According to ML-r2SCAN, α-Ga2O3(0001) contacted by NiB has an areal energy density of the interface of 0.75 J m⁻².
At the ML-r2SCAN level, Ga2AsP(001) contacted by VB shows an areal energy density of the interface of 2.02 J m⁻².
According to ML-r2SCAN, Rh2Sb on Cd2SeTe(110) has an areal energy density of the interface of 0.66 J m⁻².
According to ML-r2SCAN, ZnO(0001) contacted by Ni3Ge has an areal energy density of the interface of 1.56 J m⁻².
At the ML-r2SCAN level, 3C-SiC(001) contacted by ScCo shows an areal energy density of the interface of 1.45 J m⁻².
According to ML-r2SCAN, GaN(0001) contacted by NbPtSi has an areal energy density of the interface of 1.96 J m⁻².
According to ML-r2SCAN, SiGe(001) contacted by Fe3N has an areal energy density of the interface of 2.11 J m⁻².
At the ML-r2SCAN level, In2AsP(001) contacted by ErS shows an areal energy density of the interface of 0.11 J m⁻².
According to ML-r2SCAN, CdTe(110) contacted by NbNi3 has an areal energy density of the interface of 1.15 J m⁻².
According to ML-r2SCAN, AlN(0001) contacted by YPd3 has an areal energy density of the interface of 1.69 J m⁻².
At the ML-r2SCAN level, BP(001) contacted by Cd shows an areal energy density of the interface of 0.96 J m⁻².
At the ML-r2SCAN level, AlGaN2(10-10) contacted by HfZn2 shows an areal energy density of the interface of -0.07 J m⁻².
According to ML-r2SCAN, ZnO(10-10) contacted by Re has an areal energy density of the interface of 2.15 J m⁻².
According to ML-r2SCAN, c-BN(001) contacted by ZrPt3 has an areal energy density of the interface of 4.10 J m⁻².
At the ML-r2SCAN level, AlGaAs2(110) contacted by Ni3Si shows an areal energy density of the interface of 1.24 J m⁻².
At the ML-r2SCAN level, CdS(10-10) contacted by MoAl5 shows an areal energy density of the interface of 0.70 J m⁻².
At the ML-r2SCAN level, GaSb(110) contacted by Ta shows an areal energy density of the interface of 0.74 J m⁻².
According to ML-r2SCAN, MgIn on 3C-SiC(001) has an areal energy density of the interface of 1.71 J m⁻².
According to ML-r2SCAN, InAs(001) contacted by Ag3Sb has an areal energy density of the interface of 0.53 J m⁻².
According to ML-r2SCAN, CoGa on InGaAs2(001) has an areal energy density of the interface of 0.90 J m⁻².
According to ML-r2SCAN, ZnO(0001) contacted by α-FeSi2 has an areal energy density of the interface of -2.08 J m⁻².
According to ML-r2SCAN, Cr3Ga on ZnSe(001) has an areal energy density of the interface of 1.65 J m⁻².
According to ML-r2SCAN, Ga2AsSb(110) contacted by TiCu has an areal energy density of the interface of -0.03 J m⁻².
At the ML-r2SCAN level, AlGaAs2(110) contacted by Mo3Ge shows an areal energy density of the interface of 1.49 J m⁻².
According to ML-r2SCAN, 6H-SiC(0001) contacted by YH2 has an areal energy density of the interface of 1.56 J m⁻².
According to ML-r2SCAN, Si(001) contacted by Lu5Si3, with interfacial H has an areal energy density of the interface of 0.81 J m⁻².
At the ML-r2SCAN level, CdTe(110) contacted by HfRu shows an areal energy density of the interface of 0.99 J m⁻².
At the ML-r2SCAN level, diamond(110) contacted by NbNi3 shows an areal energy density of the interface of 3.83 J m⁻².
At the ML-r2SCAN level, diamond(001) contacted by Ti3AlC2 shows an areal energy density of the interface of 0.84 J m⁻².
At the ML-r2SCAN level, InGaP2(001) contacted by ScIr2 shows an areal energy density of the interface of 0.04 J m⁻².
At the ML-r2SCAN level, BP(001) contacted by HfN shows an areal energy density of the interface of 1.00 J m⁻².
According to ML-r2SCAN, ZnTe(110) contacted by Pt3Te4 has an areal energy density of the interface of 0.66 J m⁻².